Estimates from a network trained on simulations.

| crystal | space group | method | elastic shear modulus [GPa] |
|---|---|---|---|
| CuGaAl4Se8 | P-42m | ML-r2SCAN | 26.4 |